Machine-learning estimates, not calculations

ML-predicted r²SCAN+rVV10 gives a film of VRh3(100) (Pm-3m) on IrSi(011) (Pnma) an interface separation energy of 4.23 J m⁻².
ML-predicted r²SCAN+rVV10 predicts that a film of Fe4N(100) (Pm-3m) on NaCl(100) (Fm-3m) (remark: this method failed a lab check: work of separation) has an interface separation energy of 0.72 J m⁻².
ML-predicted r²SCAN+rVV10 predicts that a film of ThNiSn(110) (F-43m) on InSb(110) (F-43m) has an interface separation energy of 1.81 J m⁻².
ML-predicted r²SCAN+rVV10 predicts that a film of LaRh2(111) (Fd-3m) on Cu3Au(111) (Pm-3m) has an interface separation energy of 2.81 J m⁻².
ML-predicted r²SCAN+rVV10 gives a film of Ir3Si(001) (I4/mcm) on LuPd(100) (Pm-3m) an interface separation energy of 5.14 J m⁻².
ML-predicted r²SCAN+rVV10 gives a film of Pt3Si(110) (C2/m) on AgScSe2(10-12) (P-3m1) (remark: this method failed a lab check: work of separation) an interface separation energy of 1.43 J m⁻².
ML-predicted r²SCAN+rVV10 predicts that Fm-3m ScB12(111) on Fd-3m HfW2(111) has an interface separation energy of 7.84 J m⁻².
ML-predicted r²SCAN+rVV10 gives a film of IrGe(101) (Pnma) on Ni3Sn4(20-1) (C2/m) an interface separation energy of 2.32 J m⁻².